Machine-learning estimates, not calculations

A15 Nb$_{3}$Au(111) on orthorhombic SrV$_{2}$O$_{6}$(100) was studied in surrogate r²SCAN+rVV10 (remark: this method failed a lab check: work of separation), where its work of separation (WoS) equals 2.06 J/m^2.
cubic SnF$_{3}$(110) on cubic PbS(110) was studied in surrogate r²SCAN+rVV10, where its work of separation (WoS) equals 0.48 J/m^2.
rhombohedral NiCl$_{2}$(0001) on orthorhombic LaOS(201) was studied in surrogate r²SCAN+rVV10, where its work of separation (WoS) equals 0.32 J/m^2.
cubic YH$_{2}$(110) on face-centered cubic Pt(111) was studied in surrogate r²SCAN+rVV10, where its work of separation (WoS) equals 3.26 J/m^2.
Within surrogate r²SCAN+rVV10, L12 PaIr$_{3}$(100) on orthorhombic BaCl$_{2}$(001) (remark: this method failed a lab check: work of separation) is found to have a work of separation (WoS) of 0.96 J/m^2.
hexagonal MoC(10$\bar{1}$1) on cubic RuAl(111) was studied in surrogate r²SCAN+rVV10, where its work of separation (WoS) equals 5.14 J/m^2.
Within surrogate r²SCAN+rVV10, C2/m Nb2Se(100) on P-3m1 TiTe2(0001) is found to have a work of separation (WoS) of 0.85 J/m^2.
cubic FeNi$_{3}$(100) on tetragonal Ba$_{4}$As$_{2}$O(001) was studied in surrogate r²SCAN+rVV10 (remark: this method failed a lab check: work of separation), where its work of separation (WoS) equals 1.76 J/m^2.
orthorhombic SrCaSi(001) on trigonal Hf$_{2}$N$_{2}$S(0001) was studied in surrogate r²SCAN+rVV10, where its work of separation (WoS) equals 1.14 J/m^2.
I4/mcm Ta2B(211) on Im-3m Cs(100) was studied in surrogate r²SCAN+rVV10, where its work of separation (WoS) equals 1.01 J/m^2.
Within surrogate r²SCAN+rVV10, L12 NbRh$_{3}$(110) on MgCu2-type ZrW$_{2}$(110) is found to have a work of separation (WoS) of 6.12 J/m^2.
L12 ScRh$_{3}$(110) on hexagonal Co(10$\bar{1}$0) was studied in surrogate r²SCAN+rVV10, where its work of separation (WoS) equals 4.46 J/m^2.
Within surrogate r²SCAN+rVV10, Pm-3m LaPb3(100) on P42/mmc PtS(001) (remark: this method failed a lab check: work of separation) is found to have a work of separation (WoS) of 1.55 J/m^2.
layered perovskite Ca$_{3}$Ti$_{2}$O$_{7}$(100) on orthorhombic MoO$_{3}$(100) was studied in surrogate r²SCAN+rVV10, where its work of separation (WoS) equals 0.63 J/m^2.
hexagonal LaZn$_{5}$(0001) on cubic TiIr$_{3}$(111) was studied in surrogate r²SCAN+rVV10, where its work of separation (WoS) equals 4.14 J/m^2.
Within surrogate r²SCAN+rVV10, cubic NiAl(110) on cubic ZrRh$_{3}$(110) is found to have a work of separation (WoS) of 4.36 J/m^2.